| compound | symmetry | case | theory | remark | result |
|---|---|---|---|---|---|
| non-crystalline Co81Zr14Si5 (at.%) | - | - | ML-DFT (r2SCAN) | a learned potential made the glass | density (d) 8.26 g cm⁻³ |
| Cs2Ga4Pt3Se7 | P-1 | neutral Se vacancy, Se-rich | ML-DFT (r2SCAN) | - | formation energy E_f 2.34 eV |